compound	symmetry	case	functional	result
Ba7SnAs6 (barium tin arsenide)	Ibam, No. 72	at 300 kelvin	ML-r2SCAN meta-GGA	isotopically pure lattice thermal conductivity 0.65 W/(m K)
BaCa(O2)2	P21/c, No. 14	-	ML-r2SCAN meta-GGA	mean lattice thermal conductivity with one isotope of each element at 300 K by the Boltzmann equation in r2SCAN 2.50 W/(m K)
Pd2TeS3	Cc, No. 9	-	ML-r²SCAN+rVV10	mean lattice thermal conductivity with one isotope of each element at 300 K by the Boltzmann equation in r2SCAN 4.4 W/(m K)
Sr3Bi3Ge2AsO14	P321, No. 150	at 300 kelvin	ML-r2SCAN meta-GGA	isotopically pure lattice thermal conductivity 1.03 W/(m K)
beta-LAH	-	at 300 kelvin	ML-r2SCAN meta-GGA	isotopically pure lattice thermal conductivity 3.3 W/(m K)
CoPd2F9 (cobalt palladium fluoride)	C2, No. 5	at 300 kelvin	ML-r²SCAN+rVV10	isotopically pure lattice thermal conductivity 4.7 W/(m K)
copper cadmium germanium sulfide	I4/mcm, No. 140	at 300 kelvin	ML-r2SCAN meta-GGA	isotopically pure lattice thermal conductivity 3.7 W/(m K)
CdBeS2 (cadmium beryllium sulfide)	I-42d, No. 122	-	ML-r²SCAN+rVV10	mean lattice thermal conductivity with one isotope of each element at 300 K by the Boltzmann equation in r2SCAN 9.5 W/(m K)
potassium lutetium sulfide	R-3m, No. 166	at 300 kelvin	ML-r²SCAN+rVV10	isotopically pure lattice thermal conductivity 5.8 W/(m K)
magnesium indium telluride	C2, No. 5	at 300 kelvin	ML-r²SCAN+rVV10	isotopically pure lattice thermal conductivity 2.95 W/(m K)
HgMgAs4 (mercury magnesium arsenide)	F222, No. 22	temperature: 300	ML-r²SCAN+rVV10	mean lattice thermal conductivity with one isotope of each element at 300 K by the Boltzmann equation in r2SCAN 1.56 W/(m K)
AlNbO3 (aluminum niobium oxide)	P21/m, No. 11	at 300 kelvin	ML-r2SCAN meta-GGA	isotopically pure lattice thermal conductivity 30.7 W/(m K)